Crystal; Symmetry; System; Method; Remark; Result
Cu2CdGeS4; Pmn21; F on S's site; ML-DD-RSH-CAM; further charges may be stable; trap level E_t − E_v (0/−1) 1.8 eV
Fm-3m Au(111) on Pm-3m KHgF3(100); -; -; ML-r²SCAN+rVV10 with HSE06 band edges; this method failed a lab check; n-SBH 1.1 eV
Si3Ge(210) [diamond structure (310)]/NbO(100) interface; -; -; ML-r²SCAN+rVV10; this method failed a lab check; work of separation 3.1 J/m2
Al(111)–Pd2Si(0001) interface; -; -; ML-r²SCAN+rVV10; this method failed a lab check; work of separation 2.7 J/m2
AuNa2P; Cmcm, orthorhombic; nitrogen at the gold position, in the growth that favours it most; ML-r²SCAN with HSE06 band edges; further charges may be stable; formation energy for E_F in the middle of the band gap 2.2 eV
melt-quenched amorphous Te56Se30Ge14; -; -; ML-r²SCAN+D3; a learned potential made the glass; form. energy 0.0 eV/atom
C14H32I4As2O2; P-1, triclinic; -; ML-r²SCAN+rVV10; -; hole effective mass 5 m_e
AuPd2Ca3; P4/mmm, tetragonal; -; ML-r²SCAN; -; predicted E_g 0.0 eV
two-layer Li2SeO3; -; -; ML-r²SCAN+rVV10; this method failed a lab check; work of separation 0.25 J/m2
TcCs4Cl4F4; P1, triclinic; -; ML-r²SCAN+rVV10; -; rigidity modulus 7 GPa
Sc2ZnS4; P2/m, monoclinic; -; ML-r²SCAN and r²SCAN+rVV10; -; static k value 20
amorphous SiO2/HfO2 with an oxide layer of 50% Be and 50% Sn, at 3.6×10¹⁴ cations/cm²; -; -; ML-r²SCAN; "a learned potential made the glass; this method failed a lab check; the HfO2 is largely crystalline"; threshold voltage shift 0.02 V